Estimated by a model fitted to DFT

Within ML-hybrid DFT (HSE06), the As_O–Re_Si center in zircon (ZrSiO4) is found to have a binding energy (positive if they attract) (Fermi level at mid-gap) of 1.78 eV.